According to ML-DFT-r2SCAN, Ca2BaPd2 in P4/mbm has a volumetric mass density of 5.2 g/cc.
According to ML-r²SCAN+U, Na3Dy4ScMn24O32 in Im-3 has a volumetric mass density of 5.6 g/cc.
At the ML-r²SCAN+D4 level, AgSe2 in P-3m1, no. 164 shows a volumetric mass density of 6.5 g/cc.
According to ML-DFT-r2SCAN, Cs2NaNb18Tl3Zn5Se30 in Pm, no. 6 has a volumetric mass density of 6.4 g/cc.
According to ML-DFT-r2SCAN, Sc8GaAl2 in Immm, no. 71 has a volumetric mass density of 3.3 g/cc.
At the ML-DFT-r2SCAN level, LaCu2Au in R-3m, no. 166 shows a volumetric mass density of 10 g/cc.
At the ML-r²SCAN+U level, CeMnCu2PtO9 in Cmcm, no. 63 shows a volumetric mass density of 7.2 g/cc.
At the ML-DFT-r2SCAN level, Al9C in Cmme, no. 67 shows a volumetric mass density of 2.7 g/cc.
At the ML-DFT-HSE06 level, Ag3LiTeS3 in P-1, no. 2 shows a volumetric mass density of 5.2 g/cc.
According to ML-r²SCAN+rVV10, CsNbSeS2 in Cmc21 has a volumetric mass density of 4.3 g/cc.
According to ML-HSEsol, NaMg7Be23BS32 in Cm, no. 8 has a volumetric mass density of 2.3 g/cc.
At the ML-DFT-r2SCAN level, GaSbO4 in I-43d shows a volumetric mass density of 4.5 g/cc.
According to ML-DFT-r2SCAN, ScZrGa3 in Cmcm, no. 63 has a volumetric mass density of 6.3 g/cc.
At the ML-rev-vdW-DF2 level, In3Ga2Au5 in I4_1/amd, no. 141 shows a volumetric mass density of 12 g/cc.
At the ML-DFT-r2SCAN level, Ba3HfZr2S9 in P-3m1, no. 164 shows a volumetric mass density of 4.6 g/cc.
According to ML-r²SCAN+rVV10, K2Mo3As3 in P-6m2, no. 187 has a volumetric mass density of 5.2 g/cc.